{"formula": "Pd3Al3Zn", "sg": "No. 148", "xc": "ML-DFT-r2SCAN", "best-axis ρλ [×10⁻¹⁶ Ω m²]": 12.3}
{"formula": "Mg3(RhO3)(CO3)(OH)", "sg": "No. 5", "xc": "ML-DFT-HSE06", "V/N [Å³ per atom]": 10.04}
{"formula": "MgHfMn3O9", "sg": "No. 148", "xc": "ML-DFT-r2SCAN", "volumetric mass density [g/cc]": 5.97}
{"formula": "Mg4Zr3Sc6Bi3Pd", "sg": "Amm2", "xc": "ML-DFT-r2SCAN", "real part of the dielectric function at 633 nm": 0.7}
{"formula": "HfV3S8", "sg": "P1", "case": "at 300 K", "xc": "ML-r2SCAN+U", "median mean free path (MFP) of heat-conducting phonons [nm]": 58}
{"formula": "Sn2PbSe3", "sg": "No. 71", "xc": "ML-r2SCAN shifted to the HSE06 gap with spin–orbit coupling", "refractive index at a wavelength of 589 nm": 4.70}
{"formula": "Ti2CrVO8", "sg": "Cmmm", "xc": "ML-DFT-r2SCAN", "12 component of the elastic stiffness tensor in Voigt notation [GPa]": 38}
{"formula": "K4Y3ScS8", "sg": "No. 166", "xc": "ML-DFT-r2SCAN", "r²SCAN bandgap excluding SOC [eV]": 2.47}
{"formula": "Mg8Sn7GeSe24", "sg": "No. 5", "case": "at 300 kelvin", "xc": "ML-r2SCAN+rVV10", "anharmonic linewidth/frequency (heat-capacity-weighted, %)": 1.61}
{"formula": "C4H14F2As2O10Al2Th2 (10-2) surface", "sg": "No. 2", "xc": "ML-r2SCAN+rVV10", "filled surface-state position with respect to the VB maximum [eV]": 0.395}
{"formula": "Rb6La3Ho2V9", "sg": "No. 123", "xc": "ML-DFT-r2SCAN", "interband ε2 at 1 eV": 22.2}
{"formula": "ScAs2Se6", "sg": "No. 146", "xc": "ML-r2SCAN+rVV10", "bulk-to-shear modulus ratio": 2.41}
{"formula": "Sc4CoCu3", "sg": "No. 123", "xc": "ML-DFT-r2SCAN", "maximum local magnetic moment [μB]": 1.30}
{"formula": "melt-quenched amorphous 65.1SiO2–18.3Ta2O5–16.6WO3 (mol%)", "xc": "ML-r2SCAN+rVV10", "remark": "a learned potential made the glass", "average bond distance [Å]": 1.780}
{"formula": "CuCoRuAl", "sg": "No. 216", "xc": "ML-DFT-r2SCAN", "Poisson's ratio": 0.332}
{"formula": "NdSb2O4I", "sg": "No. 123", "xc": "ML-DFT-r2SCAN", "electron polaron binding energy Ep [meV]": 45}
{"formula": "Y3Cu2Ga", "sg": "No. 62", "xc": "ML-DFT-r2SCAN", "RMS Fermi velocity [×10⁵ m/s]": 2.33}
{"formula": "BaCuO3", "sg": "No. 97", "xc": "ML-DFT-r2SCAN", "maximum local magnetic moment [μB]": 0.41}
{"formula": "ScTiIr4Al2", "sg": "No. 123", "xc": "ML-DFT-r2SCAN", "perceptual lightness L*": 73.9}
{"formula": "LaIr4Sb8", "sg": "No. 139", "xc": "ML-DFT-r2SCAN", "smallest principal value of unscreened ħω_p [eV]": 1.88}
{"formula": "Sr3Rh2In2Sn4", "sg": "No. 14", "xc": "ML-r2SCAN+rVV10", "estimated band gap with SOC [eV]": 0.00}
{"formula": "NaCaScBr6", "sg": "No. 163", "xc": "ML-r2SCAN+rVV10 shifted to the HSE06 gap", "ideal solar cell efficiency for a 0.5 μm thick absorber with direct absorption only [%]": 0.0}
{"formula": "Hf6In2N", "sg": "No. 139", "xc": "ML-DFT-r2SCAN", "11 component of the elastic stiffness tensor in Voigt notation [GPa]": 185}
{"formula": "film of P212121 BaSiO3 (001) on Pm-3m K3AuO (110)", "xc": "ML-r2SCAN+rVV10", "interfacial dipole energy [eV]": 1.07}